Output of a DFT surrogate (not calculations)

Q: What does ML-r2SCAN+rVV10 give for monolayer ZrS3 supported on Tl(10-10)?
A: The unrelaxed work of separation W_sep is 0.43 J/m².

Q: What does ML-r2SCAN+rVV10 give for Fe3C(010) with a Ti3Al(0001) overlayer, lattice match 2 (remark: this method failed a lab check)?
A: The work of interfacial separation is 4.90 J/m².

Q: What does ML-r2SCAN+rVV10 give for amorphous Ta47Mg40Bi13 oxide (remark: a learned potential made the glass)?
A: The formation energy is -2.86 eV atom⁻¹.

Q: What does ML-r2SCAN meta-GGA give for InSbTe3 [R3m] (at 300 K)?
A: The isotopically pure lattice thermal conductivity is 0.79 W/mK.